A fitted model's guesses (not calculations).

Q: What does ML-r2SCAN and r2SCAN+rVV10 give for Bi4GeS7 (Cm, #8)?
A: The static dielectric constant is 99.

Task: estimate the ML-r2SCAN+U and HSE06 result for LiMn2Cr6Cu3O16 (Imma, #74).
Answer: static dielectric constant 12.4

Q: What does ML-r2SCAN give for Ag3Bi3SnS8 (R-3m, #166)?
A: The static dielectric constant is 65.4.

Q: What does ML-r2SCAN give for Cs9ScTl3Au3O4 (C2/c, #15)?
A: The static dielectric constant is 11.9.